Surrogate-model predictions

Compound; Symmetry; Case; Functional; Remark; Result
4H-SiC; -; Pt substitutional on C next to a Ge substitutional on Si; ML-estimated HSE06; -; pair binding energy (neutral pair from neutral constituents, positive = bound) 0.18 eV
ZnTe; F-43m; Nb hopping between interstitial positions, zinc-blende, 2+ charge state; ML-predicted r2SCAN; -; migration barrier 1.55 eV
zinc-blende GaAs; -; Cr in an interstitial position next to a W substitutional on Ga; surrogate HSE06; shallow levels aren't counted; (0/−) defect level above the top of the valence band 1.29 eV
zinc-blende InP; F-43m; Y substitutional on In next to a F substitutional on P; ML-HSE06; -; pair binding energy (F(P)⁺ + Y(In)⁰ ⇌ (F(P)-Y(In))⁺, positive = bound) 0.68 eV
ordered Hf0.5Zr0.5O2; Pc; vacant Hf site next to a N substitutional on O, chemically ordered alloy; ML-predicted HSE06; -; pair binding energy (N(O)⁻ + Va(Hf)⁴⁻ ⇌ (N(O)-Va(Hf))⁵⁻, positive = bound) -0.68 eV
polar orthorhombic HfO2; Pca2_1; W substitutional on Hf next to a La substitutional on Hf; ML-estimated HSE06; shallow levels aren't counted; (0/−) defect level above the top of the valence band 3.69 eV
InGaZnO4; P2/m; Li substitutional on Zn next to a Fe substitutional on Ga, chemically ordered alloy; surrogate HSE06; -; pair binding energy (Fe(Ga)⁰ + Li(Zn)⁻ ⇌ (Fe(Ga)-Li(Zn))⁻, positive = bound) 0.04 eV
monoclinic ZrO2; P2_1/c; H in an interstitial position next to Cr in an interstitial position; estimated HSE06; -; pair binding energy (neutral pair from neutral constituents, positive = bound) 1.88 eV